formula, functional, remark, result
"GaAsP (P fraction 0.625)/InGaP (In fraction 0.75) heterojunction, strained to InP (001)", ML-HSE06+SOC, this method failed a lab check, band offset VBM(GaAs0.375P0.625) − VBM(In0.75Ga0.25P) 0.4 eV
"AlAsP (P fraction 0.125)/GaAsSb (Sb fraction 0.9375) heterojunction, strained to InAs (001)", ML-HSE06+SOC, this method failed a lab check, band offset VBM(AlAs0.875P0.125) − VBM(GaAs0.0625Sb0.9375) -0.9 eV
"AlGaAs (Al fraction 0.875)/SiGe (Ge fraction 0.6875) heterojunction, strained to Si (110)", ML-HSE06+SOC, this method failed a lab check, band offset VBM(Al0.875Ga0.125As) − VBM(Si0.3125Ge0.6875) -0.8 eV
InAs/In0.125Al0.875Sb on AlAs0.25Sb0.75(001), ML-HSE06+SOC, this method failed a lab check, band offset VBM(InAs) − VBM(In0.125Al0.875Sb) -0.4 eV
"indium arsenide/Al0.5625Ga0.4375As0.0625Sb0.9375 heterojunction, strained to Al0.0625Ga0.9375Sb (001)", ML-HSE06+SOC, this method failed a lab check, band offset VBM(InAs) − VBM(Al0.5625Ga0.4375As0.0625Sb0.9375) -0.3 eV
"germanium/In0.125Ga0.875As0.875P0.125 heterojunction, strained to GaAs (001)", ML-HSE06+SOC, this method failed a lab check, band offset VBM(Ge) − VBM(In0.125Ga0.875As0.875P0.125) 0.6 eV
"In0.5625Al0.0625Ga0.375As/InAsP (P fraction 0.6875) heterojunction, strained to GaAs (001)", ML-HSE06+SOC, this method failed a lab check, band offset VBM(In0.5625Al0.0625Ga0.375As) − VBM(InAs0.3125P0.6875) 0.2 eV
"In0.75Al0.25As0.625P0.375/InAlP (In fraction 0.875) heterojunction, strained to In0.25Al0.75P (001)", ML-HSE06+SOC, this method failed a lab check, band offset VBM(In0.75Al0.25As0.625P0.375) − VBM(In0.875Al0.125P) 0.3 eV
"aluminum arsenide/AlAsSb (Sb fraction 0.625) heterojunction, strained to GaSb (001)", ML-HSE06+SOC, this method failed a lab check, band offset VBM(AlAs) − VBM(AlAs0.375Sb0.625) -0.3 eV
In0.5625Ga0.4375As/In0.25Al0.6875Ga0.0625As on GaAs(001), ML-HSE06+SOC, this method failed a lab check, band offset VBM(In0.5625Ga0.4375As) − VBM(In0.25Al0.6875Ga0.0625As) 0.5 eV
"AlGaSb (Al fraction 0.6875)/InAlSb (In fraction 0.0625) heterojunction, strained to InP (001)", ML-HSE06+SOC, this method failed a lab check, band offset VBM(Al0.6875Ga0.3125Sb) − VBM(In0.0625Al0.9375Sb) 0.1 eV
"In0.125Ga0.875As0.4375P0.5625/germanium heterojunction, strained to In0.3125Ga0.6875P (001)", ML-HSE06+SOC, this method failed a lab check, band offset VBM(In0.125Ga0.875As0.4375P0.5625) − VBM(Ge) -0.9 eV
Al0.1875Ga0.8125N/In0.375Al0.625N on AlN(0001), ML-HSE06+SOC, this method failed a lab check, band offset VBM(Al0.1875Ga0.8125N) − VBM(In0.375Al0.625N) -0.3 eV
"SiGe (Ge fraction 0.96875)/SiGe (Ge fraction 0.25) heterojunction, strained to Ge (110)", ML-HSE06+SOC, this method failed a lab check, band offset VBM(Si0.03125Ge0.96875) − VBM(Si0.75Ge0.25) 0.4 eV
In0.625Ga0.375As/In0.25Al0.75P on In0.375Al0.625As(001), ML-HSE06+SOC, this method failed a lab check, band offset VBM(In0.625Ga0.375As) − VBM(In0.25Al0.75P) 0.7 eV
"InAlP (In fraction 0.5)/GaAsP (P fraction 0.5) heterojunction, strained to GaAs (001)", ML-HSE06+SOC, this method failed a lab check, band offset VBM(In0.5Al0.5P) − VBM(GaAs0.5P0.5) -0.6 eV
Zn0.3125Cd0.6875Se/Hg0.125Cd0.8125Mg0.0625S0.9375Se0.0625 on Zn0.375Cd0.625Se(001), ML-HSE06+SOC, this method failed a lab check, band offset VBM(Zn0.3125Cd0.6875Se) − VBM(Hg0.125Cd0.8125Mg0.0625S0.9375Se0.0625) 0.4 eV
"InAlAs (In fraction 0.6875)/In0.125Al0.625Ga0.25As0.5Sb0.5 heterojunction, strained to GaSb (001)", ML-HSE06+SOC, this method failed a lab check, band offset VBM(In0.6875Al0.3125As) − VBM(In0.125Al0.625Ga0.25As0.5Sb0.5) -0.2 eV
"GaAsSb (Sb fraction 0.75)/Al0.1875Ga0.8125As0.5P0.5 heterojunction, strained to InAs (001)", ML-HSE06+SOC, this method failed a lab check, band offset VBM(GaAs0.25Sb0.75) − VBM(Al0.1875Ga0.8125As0.5P0.5) 0.4 eV
"gallium arsenide/zinc telluride heterojunction, strained to GaSb (001)", ML-HSE06+SOC, this method failed a lab check, band offset VBM(GaAs) − VBM(ZnTe) 0.4 eV
"zinc telluride/MgSeTe (Te fraction 0.625) heterojunction, strained to InAs0.375P0.625 (001)", ML-HSE06+SOC, this method failed a lab check, band offset VBM(ZnTe) − VBM(MgSe0.375Te0.625) 0.8 eV
"In0.9375Ga0.0625As0.5P0.5/GaAsSb (Sb fraction 0.6875) heterojunction, strained to InP (110)", ML-HSE06+SOC, this method failed a lab check, band offset VBM(In0.9375Ga0.0625As0.5P0.5) − VBM(GaAs0.3125Sb0.6875) -0.7 eV
CdSe0.625Te0.375/MgTe on CdSe0.75Te0.25(001), ML-HSE06+SOC, this method failed a lab check, band offset VBM(CdSe0.625Te0.375) − VBM(MgTe) 0.3 eV
"zinc selenide/SiGe (Ge fraction 0.375) heterojunction, strained to Si0.25Ge0.75 (110)", ML-HSE06+SOC, this method failed a lab check, band offset VBM(ZnSe) − VBM(Si0.625Ge0.375) -1.1 eV